compound	symmetry	case	functional	result
Cu2PtF8	P-1, no. 2	temperature: 300 K	ML-r²SCAN+rVV10	isotopically pure lattice thermal conductivity 2.54 W/(m K)
Ba2CsBr5	P2_1/c, no. 14	temperature: 300	ML-r²SCAN+rVV10	mean lattice thermal conductivity with one isotope of each element at 300 K by the Boltzmann equation in r2SCAN 0.45 W/(m K)
Si2Sn4GeC2N12	P2_1/m, no. 11	-	ML-r²SCAN+rVV10	mean lattice thermal conductivity with one isotope of each element at 300 K by the Boltzmann equation in r2SCAN 4.9 W/(m K)
Mg2AsH	I-42d, no. 122	temperature: 300 K	ML-r2SCAN	isotopically pure lattice thermal conductivity 6.2 W/(m K)
K3RbMg6Te8	P3	-	ML-r²SCAN+rVV10	mean lattice thermal conductivity with one isotope of each element at 300 K by the Boltzmann equation in r2SCAN 0.86 W/(m K)
Ba3Lu2Mg2Zn3O11	F-43m	temperature: 300	ML-r2SCAN	mean lattice thermal conductivity with one isotope of each element at 300 K by the Boltzmann equation in r2SCAN 2.46 W/(m K)
MnBeO2	Pca2_1, no. 29	temperature: 300 K	ML-r²SCAN+U	isotopically pure lattice thermal conductivity 15.8 W/(m K)
FrS3	R-3, no. 148	-	ML-r²SCAN+rVV10	mean lattice thermal conductivity with one isotope of each element at 300 K by the Boltzmann equation in r2SCAN 0.52 W/(m K)
Al4MgSiP6	P2_1, no. 4	temperature: 300	ML-r2SCAN	mean lattice thermal conductivity with one isotope of each element at 300 K by the Boltzmann equation in r2SCAN 40 W/(m K)
CdCs4Sb2	R-3m, no. 166	temperature: 300	ML-r²SCAN+rVV10	mean lattice thermal conductivity with one isotope of each element at 300 K by the Boltzmann equation in r2SCAN 0.50 W/(m K)
In7As5Te3	Cc, no. 9	temperature: 300 K	ML-r2SCAN	isotopically pure lattice thermal conductivity 4.2 W/(m K)
Zn2OSe	P-4m2, no. 115	temperature: 300 K	ML-r2SCAN	isotopically pure lattice thermal conductivity 13.3 W/(m K)
BaLa2NbN4F	I4/mcm	at 300 K	ML-r2SCAN	isotopically pure lattice thermal conductivity 2.90 W/(m K)
Ni2Co2VOF10	Fd-3m, no. 227	temperature: 300 K	ML-r²SCAN+U	isotopically pure lattice thermal conductivity 5.3 W/(m K)
Ga2AlSb3	Cc, no. 9	-	ML-r²SCAN+rVV10	mean lattice thermal conductivity with one isotope of each element at 300 K by the Boltzmann equation in r2SCAN 34 W/(m K)
CaAl9SiO15(GaO3)	P63/m	-	ML-r2SCAN	mean lattice thermal conductivity with one isotope of each element at 300 K by the Boltzmann equation in r2SCAN 7.1 W/(m K)
Sr3Si2S7	I4/mmm, no. 139	-	ML-r2SCAN	mean lattice thermal conductivity with one isotope of each element at 300 K by the Boltzmann equation in r2SCAN 1.89 W/(m K)
RhScLa2O6	P2_1/c, no. 14	temperature: 300 K	ML-r2SCAN	isotopically pure lattice thermal conductivity 5.1 W/(m K)
Cd9B4Sb2O18	P-1, no. 2	temperature: 300 K	ML-r2SCAN	isotopically pure lattice thermal conductivity 1.11 W/(m K)
AlLaO3	Pnma, no. 62	temperature: 300 K	ML-r2SCAN	isotopically pure lattice thermal conductivity 8.6 W/(m K)
KSr6Ga6NO16	C2/m	temperature: 300	ML-r2SCAN	mean lattice thermal conductivity with one isotope of each element at 300 K by the Boltzmann equation in r2SCAN 1.44 W/(m K)
Ga4SrO7	Pmn2_1, no. 31	temperature: 300 K	ML-r2SCAN	isotopically pure lattice thermal conductivity 1.34 W/(m K)
ErCa2Li3O6	Fddd, no. 70	temperature: 300 K	ML-r2SCAN	isotopically pure lattice thermal conductivity 2.33 W/(m K)
SmO2H2I	Pnma, no. 62	temperature: 300 K	ML-r2SCAN	isotopically pure lattice thermal conductivity 3.01 W/(m K)
UPaKO6	Imma, no. 74	temperature: 300	ML-r2SCAN	mean lattice thermal conductivity with one isotope of each element at 300 K by the Boltzmann equation in r2SCAN 1.76 W/(m K)
GaSb3Te6	C2/m, no. 12	temperature: 300	ML-r²SCAN+rVV10	mean lattice thermal conductivity with one isotope of each element at 300 K by the Boltzmann equation in r2SCAN 0.82 W/(m K)
ScCuLa2S5	Cmc2_1, no. 36	temperature: 300	ML-r2SCAN	mean lattice thermal conductivity with one isotope of each element at 300 K by the Boltzmann equation in r2SCAN 2.46 W/(m K)
Ir9In7S24	R3, no. 146	-	ML-r²SCAN+rVV10	mean lattice thermal conductivity with one isotope of each element at 300 K by the Boltzmann equation in r2SCAN 6.8 W/(m K)
Ni2W3O8	P213	-	ML-r2SCAN	mean lattice thermal conductivity with one isotope of each element at 300 K by the Boltzmann equation in r2SCAN 5.1 W/(m K)
Zn4TePo3	Pmn21	-	ML-r²SCAN+rVV10	mean lattice thermal conductivity with one isotope of each element at 300 K by the Boltzmann equation in r2SCAN 6.2 W/(m K)
NbGeO4	I41/amd	at 300 K	ML-r2SCAN	isotopically pure lattice thermal conductivity 10.6 W/(m K)
LiCaGe2Si5N2	P21/m	-	ML-r²SCAN+rVV10	mean lattice thermal conductivity with one isotope of each element at 300 K by the Boltzmann equation in r2SCAN 9.3 W/(m K)